Machine-learning estimates, not calculations

ML-HSE06 predicts that a vacancy of O next to interstitial K in HfO2 (Pca21) has a binding energy (V_O⁰ + K_i⁺¹ -> (V_O–K_i)⁺¹, energy released on pairing) of 0.64 eV.
ML-HSE06 gives N on C's site next to Te on C's site in 4H-SiC (P63mc) a binding energy (N_C⁺¹ + Te_C⁰ -> (N_C–Te_C)⁺¹, energy released on pairing) of 0.39 eV.
estimated HSE06 predicts that a Mn_i-Mo_Ga pair in monoclinic Ga2O3 has a binding energy (Mo_Ga⁺¹ + Mn_i⁺² -> (Mo_Ga–Mn_i)⁺³, energy released on pairing) of -0.75 eV.
surrogate HSE06 predicts that Ga on Al's site next to interstitial K in alpha-Al2O3 (R-3c) has a binding energy (Ga_Al⁻² + K_i⁺¹ -> (Ga_Al–K_i)⁻¹, energy released on pairing) of 1.68 eV.